Surrogate-model predictions

ML-estimated r2SCAN+rVV10 run on potassium aurate (010) (Pmmm) on gallium arsenide (110) (F-43m) finished: W_sep = 0.25 J m⁻²
ML-estimated r2SCAN+rVV10 run on potassium magnesium hydride (100) (Pm-3m) on lead titanate (100) (P4mm) finished: W_sep = 0.95 J m⁻²
ML-estimated r2SCAN+rVV10 run on cadmium diphosphide (010) (Pna2_1) on silica(110) (I-42d) finished: W_sep = 1.17 J m⁻²
ML-estimated r2SCAN+rVV10 run on K2PtS2(001) (Immm) on silver pertechnetate (001) (I4_1/a) finished: W_sep = 0.45 J m⁻²
ML-estimated r2SCAN+rVV10 run on Im-3m Mo(100) on Pnma Ca2Si(100) (remark: this method failed a lab check: work of separation) finished: W_sep = 2.48 J m⁻²
ML-estimated r2SCAN+rVV10 run on Fd-3m Si(100) on I-42d ZnSiAs2(100) finished: W_sep = 1.68 J m⁻²
ML-estimated r2SCAN+rVV10 run on Pm-3m MgAu(110) on Cmc21 Rb2S3(110) (remark: this method failed a lab check: work of separation) finished: W_sep = 0.67 J m⁻²
ML-estimated r2SCAN+rVV10 run on Cu3Au(100) (Pm-3m) on VIr3(100) (Pm-3m) finished: W_sep = 5.58 J m⁻²
ML-estimated r2SCAN+rVV10 run on Cmcm TiSi2(010) on Fm-3m Au(100) finished: W_sep = 2.95 J m⁻²
ML-estimated r2SCAN+rVV10 run on Ia-3 Tm2O3(110) on F-43m ZnS(110) finished: W_sep = 1.31 J m⁻²
ML-estimated r2SCAN+rVV10 run on PtAl(110) (P2_13) on magnesium(10-10) (P6_3/mmc) finished: W_sep = 2.78 J m⁻²
ML-estimated r2SCAN+rVV10 run on Y6WO12(01-12) (R-3) on lutetium nitride (100) (Fm-3m) finished: W_sep = 1.2 J m⁻²
ML-estimated r2SCAN+rVV10 run on titanium monoselenide (10-10) (P6_3/mmc) on Nb3Se4(11-20) (P6_3/m) finished: W_sep = 0.53 J m⁻²
ML-estimated r2SCAN+rVV10 run on vanadium monoboride (010) (Cmcm) on scandium trialuminide (110) (Pm-3m) finished: W_sep = 4.21 J m⁻²
ML-estimated r2SCAN+rVV10 run on MgO2H2(0001) (P-3m1) on HZO(001) (P-1) [baddeleyite (001)] finished: W_sep = 0.67 J m⁻²
ML-estimated r2SCAN+rVV10 run on Fm-3m Pt(100) on P-3m1 La2O3(01-11) (remark: this method failed a lab check: work of separation) finished: W_sep = 1.51 J m⁻²